Estimates for ideal, clean interfaces

## tetragonal NbPd3(101)/hexagonal Ru(10-11) interface
ML-predicted r2SCAN+rVV10 results
work of separation: 5.45 J/m²

## P63/mmc Ti2InN(0001) on Fm-3m Rb2Te(111)
ML-predicted r2SCAN+rVV10 results
remark: this method failed a lab check: work of separation
work of separation: 0.99 J/m²

## cubic ScPd3(110)/fcc Au(110) interface
ML-predicted r2SCAN+rVV10 results
work of separation: 3.76 J/m²

## orthorhombic RuSb2(110)/orthorhombic Ba3P4(100) interface
ML-predicted r2SCAN+rVV10 results
work of separation: 1.52 J/m²

## P6322 Ni3N(0001) on P4/nmm LaCuOS(101)
ML-predicted r2SCAN+rVV10 results
remark: this method failed a lab check: work of separation
work of separation: 2.03 J/m²

## tetragonal CoPt(001)/hexagonal ZrB2(10-11) interface
ML-predicted r2SCAN+rVV10 results
work of separation: 4.2 J/m²

## cubic ZrB12(100)/tetragonal TiAl3(001) interface
ML-predicted r2SCAN+rVV10 results
work of separation: 4.3 J/m²

## I41/amd LuVO4(110) on Pmn21 Cu2CdSiS4(110)
ML-predicted r2SCAN+rVV10 results
work of separation: 0.52 J/m²

## Fm-3m Pb(100) on Cmcm InVO4(011)
ML-predicted r2SCAN+rVV10 results
remark: this method failed a lab check: work of separation
work of separation: 0.64 J/m²

## P42/mnm TiO2(100) on Pbca ZnAs(001)
ML-predicted r2SCAN+rVV10 results
work of separation: 0.39 J/m²

## hexagonal FeSn(20-21)/L10 MnPt(101) interface
ML-predicted r2SCAN+rVV10 results
work of separation: 2.72 J/m²

## cubic Ge(111)/hexagonal BaAgP(0001) interface
ML-predicted r2SCAN+rVV10 results
work of separation: 0.9 J/m²